ML estimates (not calculations):

monoclinic Pt<sub>2</sub>PdGa in P2<sub>1</sub>/m; ML-DFT-r2SCAN; single-crystal elastic constant C11 284 GPa
Bi3BS6 in Cmc21; ML-DFT-r2SCAN; (e<sub>31</sub>,f²/ε)_max 3.8 GPa
Sc2TiPdN in P4/mmm; ML-DFT-r2SCAN; single-crystal elastic constant C12 82 GPa
monoclinic Sr<sub>3</sub>Th<sub>2</sub>UNb<sub>2</sub>N<sub>7</sub> in C2/m; ML-DFT-r2SCAN; Debye velocity 3.3 km s⁻¹
orthorhombic Mn<sub>5</sub>RhAs<sub>3</sub> in Pmmm; ML-DFT-r2SCAN; cohesive energy 3.8 eV/atom
cubic Gd<sub>3</sub>In<sub>5</sub>O<sub>12</sub> in I-43m; ML-DFT-r2SCAN; volume scaling exponent of the magnetic moment 0.0
tetragonal Ca<sub>6</sub>Ni<sub>9</sub>Ag<sub>4</sub>Au<sub>6</sub> in I-4m2; ML-DFT-r2SCAN; optical absorption per unit volume of a small spherical particle in water between 700 and 1350 nm 5.5 μm²/μm³
monoclinic Ca<sub>2</sub>GdWO<sub>6</sub> in P2<sub>1</sub>/c; ML-r2SCAN+U; θ<sub>Debye</sub> 457 K
tetragonal LaScV<sub>2</sub>O<sub>8</sub> in I-4m2, 300 K; ML-DFT-r2SCAN; frequency at which the normalised accumulated lattice thermal conductivity reaches 50% 83 cm^-1
tetragonal KLaZrO<sub>4</sub> in P4/nmm; ML-DFT-r2SCAN; vib. free energy (50 K) 52 meV atom⁻¹
hexagonal Zr<sub>2</sub>Ta<sub>3</sub>Ni in P6<sub>3</sub>/mmc; ML-DFT-r2SCAN; energy by which FM order is favored over the best competing order -1 meV per magnetic atom
Cs₂RbTiF₆ in #2; ML-r2SCAN+U shifted to the HSE06 gap; predicted optical absorption onset relative to E<sub>g</sub> 2.83 eV
TaN-terminated TaN(11−21) (ε-TaN type) covered by Rh(001); ML-r2SCAN+rVV10 (remark: this method failed a lab check); θ<sub>c</sub> 67 °
tetragonal LaCoVC in P4/nmm; ML-DFT-r2SCAN; ε″ (interband, 5 eV) 7.8
trigonal Hf<sub>3</sub>InPbB<sub>4</sub> in P3m1; ML-DFT-r2SCAN; colour parameter L* 77
monoclinic ordered K<sub>0.5</sub>Na<sub>0.5</sub>BiTiO<sub>4</sub> in P2<sub>1</sub>; ML-r2SCAN+rVV10 shifted to the HSE06 gap; ν<sub>d</sub> 25
AcNi2Ge in R-3m; ML-DFT-r2SCAN; ρλ 12 ×10⁻¹⁶ Ω m²
monoclinic Mg<sub>2</sub>Sc<sub>2</sub>Zn<sub>3</sub>Ru<sub>2</sub> in P2/m; ML-DFT-r2SCAN; cohesive energy 3.4 eV/atom
orthorhombic Mg<sub>3</sub>Au<sub>2</sub>In in Immm; ML-DFT-r2SCAN; mean interband ε″ (800–2500 nm) 47
Na2MgTa4Sn2O14 in P-1; ML-r2SCAN shifted to the HSE06 gap; long-wavelength birefringence 0.08
Mg5Pd2Ni in Pm-3m; ML-DFT-r2SCAN; ε″ (interband, 1 eV) 28
cubic Ti<sub>3</sub>Cu<sub>2</sub>Al in Fd-3m; ML-DFT-r2SCAN; fraction of daylight transmitted by a 10-nm-thick film 25 %
tetragonal Os<sub>2</sub>CrAl in P4/mmm; ML-DFT-r2SCAN; DOS(E<sub>F</sub>) 0.46 per eV per atom
hexagonal NbCoAu in P-6m2; ML-DFT-r2SCAN; ε″ (interband, 3 eV) 22
hexagonal MgMn<sub>3</sub> in P-62m; ML-DFT-r2SCAN; cohesive energy 2.7 eV/atom
tetragonal MgPdPt<sub>14</sub> in P4/mmm; ML-DFT-r2SCAN; reflectance at the dip 67 %
As4Pb3Si16B4 in Cc; ML-DFT-r2SCAN; mass per unit volume 4.4 g/cc
orthorhombic LiSi<sub>2</sub>P<sub>3</sub> in Cmc2<sub>1</sub>; ML-r2SCAN shifted to the HSE06 gap; direct absorption onset at α = 1 μm⁻¹ 2.8 eV
monoclinic tungsten trioxide-structured WO<sub>3</sub>(001) covered by La(111); ML-r2SCAN+rVV10; equilibrium interfacial distance d<sub>0</sub> 1.0 Å
monoclinic LiAgAl<sub>2</sub>Te<sub>4</sub> in Pc; ML-DFT-r2SCAN; single-crystal elastic constant C13 26 GPa
Bi2NiHfO6 in C2/m; ML-r2SCAN+U; vib. free energy (1000 K) -297 meV atom⁻¹
hexagonal Hf<sub>3</sub>FeAl<sub>3</sub>Ge<sub>2</sub> in P-62m; ML-DFT-r2SCAN; resistivity–mean free path product along the best axis 21 ×10⁻¹⁶ Ω m²